# ML estimates for materials that may not exist (not simulated directly)

Compound & Space group & Functional & Bulk modulus [GPa] \\
\hline
TaHf2La4N3O3 & No. 123 & ML-r2SCAN & 156 \\
InSr2GeSb & No. 11 & ML-r2SCAN & 32 \\
YAgGe2S6 & Aem2 & ML-r2SCAN & 34 \\
GaIrNiInGe & No. 129 & ML-r2SCAN & 140 \\
Cd2Y12Si6SeS28 & No. 186 & ML-r2SCAN & 59 \\
CsAuAl2Sb & I4mm & ML-r2SCAN & 35 \\
Pb2Mn11As6 & No. 99 & ML-r2SCAN & 46 \\
Na3SbO4 & P2/c & ML-r²SCAN+rVV10 & 82 \\